Machine-learning estimates for materials that may not exist (not simulated directly):

ML-r²SCAN+rVV10 run on orthorhombic Mn1 Rb1 Se3 Y1 (Cmcm), neutral Se monovacancy, Se-rich finished: formation energy = 4.07 eV
ML-r²SCAN+D3 run on amorphous Si22Se78 (remark: a learned potential made the glass) finished: estimated gap without tail states = 2.00 eV
ML-DFT-r2SCAN run on (Mo,Zr)O_x-inserted amorphous SiO2/HfO2 (inserted cations: 75% Mo, 25% Zr) (remark: a learned potential made the glass; this method failed a lab check; the HfO2 is largely crystalline) finished: ΔVt = -0.212 V
ML-DFT-HSE06 run on rhombohedral CH2CoO3 (R-3) finished: clamped-ion dielectric permittivity ε(∞) = 2.52